Surrogate-model predictions

We ran ML-r2SCAN on LaZn$_4$Ga$_3$CuO (R3m) and found that its imaginary dielectric function ε$_2$ (interband only) at 1.5 eV is 28.1. When Ta$_4$WTi$_5$ (P4/mmm) is calculated with ML-r2SCAN, the imaginary dielectric function ε$_2$ (interband only) at 1.5 eV is 20.6. When AgBi$_5$Te$_2$ (P-3m1) is calculated with ML-r2SCAN+rVV10, the imaginary dielectric function ε$_2$ (interband only) at 1.5 eV is 51.2. When Co$_6$C$_2$OS$_3$ (C2/m) is calculated with ML-r2SCAN, the imaginary dielectric function ε$_2$ (interband only) at 1.5 eV is 24.3. We ran ML-r2SCAN on Ba7Ru4O15Cl2 (R-3m) and found that its imaginary dielectric function ε$_2$ (interband only) at 1.5 eV is 1.31. When LaRhZn3 (I4mm) is calculated with ML-r2SCAN, the imaginary dielectric function ε$_2$ (interband only) at 1.5 eV is 22.3. When Zr$_3$PdIr$_2$GeGa$_2$ (Amm2) is calculated with ML-r2SCAN, the imaginary dielectric function ε$_2$ (interband only) at 1.5 eV is 25.2. When Sr2Y2Ag (P-1) is calculated with ML-r2SCAN, the imaginary dielectric function ε$_2$ (interband only) at 1.5 eV is 17.4. When LaNi$_2$NGa (P4/nmm) is calculated with ML-r2SCAN, the imaginary dielectric function ε$_2$ (interband only) at 1.5 eV is 16.7. When SrMg3Ni (Pm-3m) is calculated with ML-r2SCAN, the imaginary dielectric function ε$_2$ (interband only) at 1.5 eV is 12.7. When Ta$_3$TiP$_4$PdPt$_3$ (Pnma) is calculated with ML-r2SCAN, the imaginary dielectric function ε$_2$ (interband only) at 1.5 eV is 25.1. When Ti3NbRu2 (Cmmm) is calculated with ML-r2SCAN, the imaginary dielectric function ε$_2$ (interband only) at 1.5 eV is 30.3.